Learned estimates of DFT results for possibly hypothetical materials:

Within ML-r2SCAN with HSE06 band edges, Re on β-Ga2O3(001) (remark: this method failed a lab check) is found to have an n-type barrier height of 0.6 eV.
Within ML-DFT (r2SCAN), the (010) surface of Ba2Li2GeO4 (P-1) (from the bulk band edges) is found to have an E_vac − E_VBM of 2.6 eV.
Within ML-r2SCAN+rVV10, bilayer TaPd2Te2 (remark: this method failed a lab check) is found to have a W_sep of 0.37 J m⁻².
Within ML-r2SCAN+rVV10 with HSE06 band edges, P21 HfZrO4(001) [ferroelectric hafnia (100)] on Fd-3m Si(100), fit 3 is found to have a VBM of the film relative to the substrate of -4.1 eV.
Within ML-DFT (r2SCAN), Sn3Ge18W11 (C2/m) is found to have a bulk modulus B of 169 GPa.
the Zr₀.₃Ti₀.₇O₂/MoS₂ monolayer heterojunction was studied in ML-r2SCAN with hybrid band edges (remark: a learned potential made the glass; this method failed a lab check), where its conduction band offset (barrier for electrons) equals 0.7 eV.
Within ML-r2SCANh, rhombohedral ZrCaN₂ (#166) is found to have an estimated band gap E_g of 1.4 eV.
Within ML-DFT (r2SCAN), the (110) surface of tetragonal SrCuSc₂ (#81) is found to have a surface energy γ of 0.7 J m⁻².
the Pr₀.₆Si₀.₄O₁.₀₃N₀.₄₄/Ge heterojunction was studied in ML-r2SCAN with hybrid band edges (remark: a learned potential made the glass; this method failed a lab check; 4f levels left out), where its conduction band offset (barrier for electrons) equals 2.5 eV.
Within ML-r2SCAN+rVV10 with HSE06 band edges, Pm-3m LaZn(110) on Pnma LaRhO3(001) (remark: this method failed a lab check) is found to have an n-type barrier height of 0.8 eV.
Within ML-DFT (r2SCAN), the Ti₃Pt₅/AlGaAs₂(110) interface is found to have an interface energy per unit area of 0.8 J m⁻².
Ca5Ge3 on InAlAs2(110) was studied in ML-DFT (r2SCAN), where its interface energy per unit area equals -0.5 J m⁻².
Within ML-r2SCAN with HSE06 band edges, the WB₂/β-Ga₂O₃(010) interface (remark: this method failed a lab check) is found to have an n-type barrier height of 0.3 eV.
Within ML-r2SCAN with HSE06 band edges, the Ti₂Ga/AlN(0001) interface (remark: this method failed a lab check) is found to have an n-type barrier height of 2.5 eV.
Within ML-DFT (r2SCAN), the (As_Fe + Fe_As) defect complex in tetragonal Fe₂SrAs₂ (#139) (charge: 0) is found to have a formation energy of a pair of neighbouring anti-site defects of 4.3 eV.
Within ML-DFT (r2SCAN), tetragonal Mn₅V₃Zr₄ (#139) is found to have an estimated band gap E_g of 0.0 eV.
monoclinic CuBa₂Ge₂ (#12) was studied in ML-DFT (r2SCAN), where its electrical resistivity at 300 K equals 106 μΩ·cm.
Within ML-DFT (r2SCAN), the (001) surface of orthorhombic Ni₂Te₂₄IrPd₃₅Pt₆ (#38) is found to have a surface energy γ of 0.5 J m⁻².
Within ML-DFT (r2SCAN), Li3Zn3As2PO12 (P-3) is found to have a bulk modulus B of 87 GPa.
monoclinic W₂In₂O₅ (#14) was studied in ML-r2SCAN+rVV10, where its bulk modulus B equals 76 GPa.
The (112̄) surface of monoclinic In₂Ba₃P₄ (#15) was studied in an ML model of the study of adsorption in HSE06+D4 (starting from r2SCAN+rVV10's structures), where its O adsorption energy (HSE06+D4) equals 0.0 eV.
Within ML-r2SCAN+rVV10 with HSE06 band edges, orthorhombic Sb₂S₃(100) covered by cubic LaPb₃(100) (remark: this method failed a lab check) is found to have an n-type barrier height of 0.4 eV.
a-Ge₀.₁₈Si₀.₁As₀.₃₃S₀.₃₉ was studied in ML-r2SCAN+D3 (remark: a learned potential made the glass), where its formation energy per atom (ΔE_f) equals -0.2 eV per atom.
Within ML-r2SCAN+U, MgCoAlO4 (Imma) is found to have a CBM effective mass of 1.1 mₑ.
Within ML-r2SCAN+rVV10 with HSE06 band edges, Fe(110)/B₂O₃(011̄1) is found to have an n-type barrier height of 3.3 eV.
Within an ML model of a dielectric-dependent hybrid with spin–orbit coupling, La0.5Bi0.5AlO3/NaSbO3 on SrGeO3(001) (remark: this method failed a lab check) is found to have a CBM of the second layer relative to the first layer of -1.5 eV.
The (101̄3) surface of trigonal Zr₂TaN₃ (#164) was studied in ML-RPBE, where its CO adsorption energy using the revised PBE functional of Hammer, Hansen and Nørskov equals -1.3 eV.
Nb vacancy in SrSc2Nb2O9 (Cmc21) was studied in ML-DD-RSH-CAM (remark: further charges may be stable), where its donor level (0/+) above E_v equals 1.9 eV.
orthorhombic Ir₂Zn₃Mn₄MgS₁₂ (#20) was studied in ML-r2SCAN and r2SCAN+rVV10, where its ε_s equals 11.
An O vacancy (V_O) in trigonal Nb₂MgAg₂SrO₈ (#147) was studied in ML-hybrid DFT (HSE06) (remark: further charges may be stable), where its acceptor level (-/0) above E_v equals 3.7 eV.
Within ML-DFT (r2SCAN), the (112̄) surface of monoclinic V₂TiO₇ (#12) (from the bulk band edges) is found to have an E_vac − E_VBM of 8.3 eV.
Within ML-DFT (r2SCAN), (Ra,Gd)O_x-inserted amorphous SiO₂/HfO₂ (inserted cations: 75% Ra, 25% Gd) (remark: a learned potential made the glass; this method failed a lab check; the HfO2 is largely crystalline) is found to have a gate threshold voltage shift of -0.97 V.